Estimates, from a fitted model

ML-estimated average atomic volume [Å³ per atom]
KGaP2O7 = 13.0
KHgAsS$_{3}$ (C2/c, #15) = 26
Zn$_{0.06}$Be$_{1.94}$SiO$_{4}$ (R$\bar{3}$, #148) = 8.9
Dy2Ta3BiP3 = 19.1
CeSm$_{3}$TlRh$_{3}$C$_{2}$ = 19.4
As2CsO8Ta = 17.0
NdH3CSeO7 = 11.4
Cs$_{6}$Ag$_{2}$C$_{4}$S$_{2}$O$_{7}$F$_{6}$ = 21
K$_{2}$ZnS$_{2}$O$_{14}$ (P2$_{1}$/c, #14) = 15.7
Rb3SmCl6 = 36
Ti$_{2}$Nb$_{3}$B$_{2}$O$_{3}$ (Fm$\bar{3}$m, #225) = 11.2
Na$_{4}$Nb$_{11}$Ga$_{2}$O$_{20}$F = 12.2
CaAl$_{2}$Sn$_{2}$ = 26
BaTa4S11 = 22
PbCu(SO$_{4}$)(ORb)$_{2}$ = 16.9
ErAsNbS (Pmmn, #59) = 19.0